Learned estimates of DFT results for real and hypothetical materials (not simulated directly)

Calculations on the strontium stannate–Pb<sub>0.5</sub>Ba<sub>0.5</sub>SnO<sub>3</sub> heterointerface on a (001) KNbO<sub>3</sub> substrate with an ML model of a dielectric-dependent hybrid with spin–orbit coupling (remark: this method failed a lab check) yield an electron barrier from the first layer into the second of -0.52 eV.

Calculations on the lead titanate–SrGe<sub>0.25</sub>Sn<sub>0.75</sub>O<sub>3</sub> heterointerface on a (001) K<sub>0.5</sub>Ag<sub>0.5</sub>Ta<sub>0.75</sub>Sb<sub>0.25</sub>O<sub>3</sub> substrate with an ML model of a dielectric-dependent hybrid with spin–orbit coupling (remark: this method failed a lab check) yield an electron barrier from the first layer into the second of -0.02 eV.

With an ML model of a dielectric-dependent hybrid with spin–orbit coupling, we obtain for β-AlGaO3/β-Al0.25In0.25Ga1.5O3 on β-Ga2O3(001) (remark: this method failed a lab check) an electron barrier from the first layer into the second of -0.89 eV.

With an ML model of a dielectric-dependent hybrid with spin–orbit coupling, we obtain for the β-Ga<sub>0.75</sub>Al<sub>1.25</sub>O<sub>3</sub>–β-Ga<sub>1.25</sub>Al<sub>0.75</sub>O<sub>3</sub> heterointerface on a (−201) β-AlIn<sub>0.5</sub>Ga<sub>0.5</sub>O<sub>3</sub> substrate (remark: this method failed a lab check) an electron barrier from the first layer into the second of -0.44 eV.

With an ML model of a dielectric-dependent hybrid with spin–orbit coupling, we obtain for the lanthanum scandate–LaY<sub>0.25</sub>Sc<sub>0.75</sub>O<sub>3</sub> heterointerface on a (001) K<sub>0.5</sub>Na<sub>0.5</sub>NbO<sub>3</sub> substrate (remark: this method failed a lab check) an electron barrier from the first layer into the second of 0.14 eV.

With an ML model of a dielectric-dependent hybrid with spin–orbit coupling, we obtain for β-Al0.5Ga1.5O3/β-Al0.25In0.25Ga1.5O3 on β-AlGaO3(001) (remark: this method failed a lab check) an electron barrier from the first layer into the second of -0.47 eV.

Calculations on KTaO3/PbSnO3 on KTaO3(001) with an ML model of a dielectric-dependent hybrid with spin–orbit coupling (remark: this method failed a lab check) yield an electron barrier from the first layer into the second of -0.01 eV.

Calculations on the β-In<sub>0.5</sub>Al<sub>1.5</sub>O<sub>3</sub>–β-Ga<sub>1.25</sub>Al<sub>0.75</sub>O<sub>3</sub> heterointerface on a (001) β-Al<sub>1.5</sub>Ga<sub>0.5</sub>O<sub>3</sub> substrate with an ML model of a dielectric-dependent hybrid with spin–orbit coupling (remark: this method failed a lab check) yield an electron barrier from the first layer into the second of -0.03 eV.

With an ML model of a dielectric-dependent hybrid with spin–orbit coupling, we obtain for the BiGaO<sub>3</sub>–strontium titanate heterointerface on a (001) SrTiO<sub>3</sub> substrate (remark: this method failed a lab check) an electron barrier from the first layer into the second of -0.33 eV.

With an ML model of a dielectric-dependent hybrid with spin–orbit coupling, we obtain for LaAl0.5Sc0.5O3/KNbO3 on KTaO3(001) (remark: this method failed a lab check) an electron barrier from the first layer into the second of -3.32 eV.

Calculations on LaGa0.75Lu0.25O3/CaHfO3 on K0.5Ag0.5NbO3(001) with an ML model of a dielectric-dependent hybrid with spin–orbit coupling (remark: this method failed a lab check) yield an electron barrier from the first layer into the second of 0.06 eV.

Calculations on the β-Al<sub>0.75</sub>In<sub>0.5</sub>Ga<sub>0.75</sub>O<sub>3</sub>–β-Al<sub>1.25</sub>In<sub>0.5</sub>Ga<sub>0.25</sub>O<sub>3</sub> heterointerface on a (−201) β-Ga<sub>2</sub>O<sub>3</sub> substrate with an ML model of a dielectric-dependent hybrid with spin–orbit coupling (remark: this method failed a lab check) yield an electron barrier from the first layer into the second of 0.43 eV.

With an ML model of a dielectric-dependent hybrid with spin–orbit coupling, we obtain for β-Al0.5In0.25Ga1.25O3/β-Al1.25In0.25Ga0.5O3 on β-Al0.25Ga1.75O3(−201) (remark: this method failed a lab check) an electron barrier from the first layer into the second of 0.50 eV.

Calculations on PbSnO3/LaAl0.75In0.25O3 on SrTiO3(001) with an ML model of a dielectric-dependent hybrid with spin–orbit coupling (remark: this method failed a lab check) yield an electron barrier from the first layer into the second of 2.50 eV.

Calculations on the β-Al<sub>0.5</sub>In<sub>0.25</sub>Ga<sub>1.25</sub>O<sub>3</sub>–β-In<sub>0.5</sub>Al<sub>0.5</sub>GaO<sub>3</sub> heterointerface on a (−201) β-Al<sub>0.75</sub>Ga<sub>1.25</sub>O<sub>3</sub> substrate with an ML model of a dielectric-dependent hybrid with spin–orbit coupling (remark: this method failed a lab check) yield an electron barrier from the first layer into the second of -0.21 eV.

Calculations on YInO3/BaTiO3 on Ca0.5Pb0.5HfO3(001) with an ML model of a dielectric-dependent hybrid with spin–orbit coupling (remark: this method failed a lab check) yield an electron barrier from the first layer into the second of -1.50 eV.

Calculations on the β-Ga<sub>1.75</sub>In<sub>0.25</sub>O<sub>3</sub>–β-Ga<sub>0.5</sub>Al<sub>1.5</sub>O<sub>3</sub> heterointerface on a (−201) β-Ga<sub>2</sub>O<sub>3</sub> substrate with an ML model of a dielectric-dependent hybrid with spin–orbit coupling (remark: this method failed a lab check) yield an electron barrier from the first layer into the second of 1.24 eV.

Calculations on β-Al0.75Ga1.25O3/β-Al0.25In0.25Ga1.5O3 on β-Al0.25Ga1.75O3(−201) with an ML model of a dielectric-dependent hybrid with spin–orbit coupling (remark: this method failed a lab check) yield an electron barrier from the first layer into the second of -0.50 eV.

Calculations on Ba0.5Sr0.5TiO3/BaHf0.25Ti0.75O3 on K0.5Ag0.5Ta0.25Nb0.75O3(001) with an ML model of a dielectric-dependent hybrid with spin–orbit coupling (remark: this method failed a lab check) yield an electron barrier from the first layer into the second of -0.09 eV.

Calculations on KTa0.5Nb0.5O3/La0.5Bi0.5AlO3 on LaAl0.25Sc0.75O3(001) with an ML model of a dielectric-dependent hybrid with spin–orbit coupling (remark: this method failed a lab check) yield an electron barrier from the first layer into the second of 1.05 eV.

Calculations on the β-Al<sub>1.25</sub>In<sub>0.25</sub>Ga<sub>0.5</sub>O<sub>3</sub>–β-Ga<sub>0.5</sub>Al<sub>1.5</sub>O<sub>3</sub> heterointerface on a (010) β-Ga<sub>2</sub>O<sub>3</sub> substrate with an ML model of a dielectric-dependent hybrid with spin–orbit coupling (remark: this method failed a lab check) yield an electron barrier from the first layer into the second of 0.72 eV.

Calculations on the barium stannate–Sr<sub>0.5</sub>Ca<sub>0.5</sub>Hf<sub>0.75</sub>Sn<sub>0.25</sub>O<sub>3</sub> heterointerface on a (001) LaYO<sub>3</sub> substrate with an ML model of a dielectric-dependent hybrid with spin–orbit coupling (remark: this method failed a lab check) yield an electron barrier from the first layer into the second of 3.45 eV.

With an ML model of a dielectric-dependent hybrid with spin–orbit coupling, we obtain for β-AlIn0.5Ga0.5O3/β-AlIn0.25Ga0.75O3 on β-Al0.5In0.5GaO3(001) (remark: this method failed a lab check) an electron barrier from the first layer into the second of 0.31 eV.

Calculations on the lanthanum gallate–BiIn<sub>0.25</sub>Ga<sub>0.75</sub>O<sub>3</sub> heterointerface on a (001) LaYO<sub>3</sub> substrate with an ML model of a dielectric-dependent hybrid with spin–orbit coupling (remark: this method failed a lab check) yield an electron barrier from the first layer into the second of -1.21 eV.

Calculations on the NaNb<sub>0.75</sub>Ta<sub>0.25</sub>O<sub>3</sub>–BaGe<sub>0.5</sub>Ti<sub>0.5</sub>O<sub>3</sub> heterointerface on a (001) LaAlO<sub>3</sub> substrate with an ML model of a dielectric-dependent hybrid with spin–orbit coupling (remark: this method failed a lab check) yield an electron barrier from the first layer into the second of 1.16 eV.

With an ML model of a dielectric-dependent hybrid with spin–orbit coupling, we obtain for the potassium tantalate–SrTi<sub>0.25</sub>Sn<sub>0.75</sub>O<sub>3</sub> heterointerface on a (001) LaAlO<sub>3</sub> substrate (remark: this method failed a lab check) an electron barrier from the first layer into the second of 1.52 eV.

With an ML model of a dielectric-dependent hybrid with spin–orbit coupling, we obtain for β-Al0.25In0.25Ga1.5O3/β-Al1.5In0.5O3 on β-Al1.5Ga0.5O3(010) (remark: this method failed a lab check) an electron barrier from the first layer into the second of 0.83 eV.

Calculations on the Bi<sub>0.5</sub>La<sub>0.5</sub>LuO<sub>3</sub>–Sr<sub>0.5</sub>Ba<sub>0.5</sub>TiO<sub>3</sub> heterointerface on a (001) Ca<sub>0.5</sub>Pb<sub>0.5</sub>Zr<sub>0.75</sub>Ti<sub>0.25</sub>O<sub>3</sub> substrate with an ML model of a dielectric-dependent hybrid with spin–orbit coupling (remark: this method failed a lab check) yield an electron barrier from the first layer into the second of -1.38 eV.

With an ML model of a dielectric-dependent hybrid with spin–orbit coupling, we obtain for the Ag<sub>0.5</sub>Na<sub>0.5</sub>TaO<sub>3</sub>–PbSn<sub>0.25</sub>Zr<sub>0.75</sub>O<sub>3</sub> heterointerface on a (001) Ba<sub>0.5</sub>Pb<sub>0.5</sub>HfO<sub>3</sub> substrate (remark: this method failed a lab check) an electron barrier from the first layer into the second of 0.33 eV.

With an ML model of a dielectric-dependent hybrid with spin–orbit coupling, we obtain for SrHfO3/KTaO3 on SrTiO3(001) (remark: this method failed a lab check) an electron barrier from the first layer into the second of -2.43 eV.

Calculations on the Sr<sub>0.5</sub>Ba<sub>0.5</sub>ZrO<sub>3</sub>–strontium hafnate heterointerface on a (001) SrZr<sub>0.25</sub>Sn<sub>0.75</sub>O<sub>3</sub> substrate with an ML model of a dielectric-dependent hybrid with spin–orbit coupling (remark: this method failed a lab check) yield an electron barrier from the first layer into the second of 0.82 eV.

With an ML model of a dielectric-dependent hybrid with spin–orbit coupling, we obtain for β-In0.25Ga1.75O3/β-AlIn0.5Ga0.5O3 on β-Al1.5Ga0.5O3(−201) (remark: this method failed a lab check) an electron barrier from the first layer into the second of 0.28 eV.